Task: estimate the ML-r2SCAN+rVV10 result for a-Si–P–Al–Y–O (26.1 at.% Si, 3.3 at.% P, 3 at.% Al, 1 at.% Y and 66.6 at.% O) (remark: a learned potential made the glass).
Answer: volumetric mass density 2.35 g/cm^3

Q: What does ML-r2SCAN+rVV10 give for K<sub>2</sub>NbTaTe<sub>4</sub> (space group P-6m2) (remark: without LO-TO splitting)?
A: The highest Γ-point phonon frequency is 234 cm-1.

Q: What does ML-r2SCAN+rVV10 with HSE06 band edges give for monolayer MoS2 on Td-WTe2 (remark: this method failed a lab check)?
A: The n-SBH is 0.52 eV.

Q: What does ML-r2SCAN with HSE06 band edges give for a selenium interstitial in N<sub>2</sub>SeZr (space group P4/nmm) (remark: further charges may be stable)?
A: The charge-state transition level (0/+) referenced to the VBM is 0.73 eV.

Task: estimate the ML-DFT (r2SCAN) result for NbSb2Rh6O18 (space group Ama2).
Answer: rigidity modulus 96 GPa

Task: estimate the ML-r2SCAN+rVV10 result for a-SiTeSe (atomic ratio Si:Te:Se = 19:35:46) (remark: a learned potential made the glass).
Answer: E-modulus 14.1 GPa

Q: What does ML-DFT (r2SCAN) give for a-CoSbTe (atomic ratio Co:Sb:Te = 28:36:36) (remark: a learned potential made the glass)?
A: The ε<sub>s</sub> is 29.9.

Task: estimate the ML model of the study of adsorption in HSE06+D4 (starting from r2SCAN+rVV10's structures) result for a (10-1)-oriented Ag<sub>3</sub>O<sub>4</sub>Pa surface (space group C2/m).
Answer: ΔE<sub>ads</sub>(CO) at the HSE06-D4 level -0.80 eV

Q: What does ML-DFT (r2SCAN) give for a (101)-oriented O<sub>6</sub>STe surface (space group Imma)?
A: The ionization potential (IP) is 8.03 eV.

Task: estimate the ML-hybrid DFT (HSE06) result for F<sub>11</sub>NiPt<sub>2</sub> (space group Ibam).
Answer: estimated band gap 0.00 eV

Task: estimate the ML-DFT (r2SCAN) result for AuLaPt (space group C2/m).
Answer: plasma energy 3.66 eV

Task: estimate the ML-r2SCAN+rVV10 result for C11H15InY2O5 (space group C2).
Answer: electron effective mass m* 3.4 mₑ

Task: estimate the ML-DFT (r2SCAN) result for the (010) surface plane of C1 Mn5 P2 (space group Pmna, no. 53).
Answer: work function φ 4.15 eV

Task: estimate the ML-r2SCAN+rVV10 with HSE06 band edges result for the cubic barium zirconate (100)/tetragonal palladium sulfide (101) heterojunction.
Answer: valence band offset (film relative to the substrate) -1.20 eV

Task: estimate the ML-DFT (r2SCAN) result for the Ba_Y + Y_Ba antisite pair in Ba<sub>3</sub>I<sub>2</sub>O<sub>9</sub>Y (space group C2/c) (charge: 0).
Answer: defect formation energy E<sub>form</sub> of a closely spaced antisite pair 2.24 eV

Q: What does ML-DFT (r2SCAN) give for Mg3Mn2H14C27Br2N12 (space group C2/m) (remark: without LO-TO splitting)?
A: The highest Γ-point phonon frequency is 3104 cm-1.

Task: estimate the ML-DFT (r2SCAN) result for W in Al at 450 K.
Answer: ΔG<sub>seg</sub> at grain boundaries -0.36 eV

Q: What does ML-r2SCAN+rVV10 give for C<sub>15</sub>H<sub>11</sub>N<sub>5</sub>O (space group P-1)?
A: The estimated band gap is 2.50 eV.

Task: estimate the ML-DFT (r2SCAN) result for Mg<sub>6</sub>O<sub>8</sub>Pd (space group Fm-3m) (remark: without LO-TO splitting).
Answer: highest Γ-point phonon frequency 601 cm-1

Task: estimate the ML model of a learned potential result for a-GeSbTe (atomic ratio Ge:Sb:Te = 17:16:67).
Answer: volumetric mass density 5.71 g/cm^3

Q: What does ML-PBEsol+U give for CuO<sub>6</sub>RhY<sub>2</sub> (space group P-1)?
A: The static k value is 22.2.

Task: estimate the ML-hybrid DFT (HSE06) result for ordered TiGe<sub>0.5</sub>Si<sub>0.5</sub> (space group P-3m1).
Answer: estimated band gap 0.00 eV

Q: What does ML-DFT (r2SCAN) give for the Ga_Ir + Ir_Ga antisite pair in Ga<sub>2</sub>IrSr<sub>8</sub> (space group C2/m) (charge: 0)?
A: The defect formation energy E<sub>form</sub> of a closely spaced antisite pair is 0.53 eV.

Q: What does ML-HSE06 on a learned potential's paths give for Ga migration by the vacancy mechanism in LiGaS2 (space group Pca21) (charge: 1, path: the easiest)?
A: The activation barrier for hopping is 1.16 eV.